| crystal | symmetry | case | method | result |
|---|---|---|---|---|
| NbIr5Al6 | Cmmm | - | ML-r2SCAN | K_0 234 GPa |
| Mn4N3 | P4/mmm | - | ML-r2SCAN | enthalpy of formation -0.6 eV atom⁻¹ |
| V2ZrNi6 | C2/m | - | ML-r2SCAN | enthalpy of formation -0.2 eV atom⁻¹ |
| NiFeO3 | Pnma | Ni and Fe on each other's sites, charge: 0 | ML-r²SCAN+U | close anti-site pair energy 0.3 eV |